Calculated results with some random noise added

approximate HSE06 predicts that Al_Ga–Ca_Ga in β-Ga2O3 has a (1+/0) defect level above the top of the valence band of -0.06 eV. approximate HSE06 predicts that La_Hf–Y_Hf in baddeleyite-type HfO2 (remark: the host may rearrange around La_Hf–Y_Hf(0)) has a (0/2-) defect level above the top of the valence band of 1.39 eV.